Predictions of a model fitted to DFT for real and hypothetical materials (not simulated directly).

Within ML-r2SCAN+rVV10, PaYO4 (C2/m) is found to have a valence-band hole effective mass of 1.65 m0. K3NaInCu3I12 (I4/mmm) was studied in ML-r2SCAN+rVV10, where its valence-band hole effective mass equals 1.34 m0. ZrBTeRhO8 (R3) was studied in ML-r²SCAN, where its valence-band hole effective mass equals 6.1 m0. Tl14H6AgN7O3 (Cm) was studied in ML-r2SCAN+rVV10, where its valence-band hole effective mass equals 1.12 m0. Within ML-r2SCAN+rVV10, C15H13ClO4 (P-1) is found to have a valence-band hole effective mass of 9.9 m0. RbNiIO6 (P312) was studied in ML-r2SCAN+U, where its valence-band hole effective mass equals 9.5 m0. YZn4Cd2ClO7 (P1) was studied in ML-r²SCAN, where its valence-band hole effective mass equals 2.73 m0. NiP2O7 (R-3) was studied in ML-r2SCAN+U, where its valence-band hole effective mass equals 6.3 m0. CdIn6SnP8 (F-43m) was studied in ML-r2SCAN+rVV10, where its valence-band hole effective mass equals 0.55 m0. copper(II) tetrachlorogallate (C2/c) was studied in ML-r2SCAN+rVV10, where its valence-band hole effective mass equals 12.8 m0. Na3LuCl6 (R-3) was studied in ML-r2SCAN+rVV10, where its valence-band hole effective mass equals 5.0 m0. C8H14N4O6P2 (P-1) was studied in ML-r2SCAN+rVV10, where its valence-band hole effective mass equals 8.4 m0.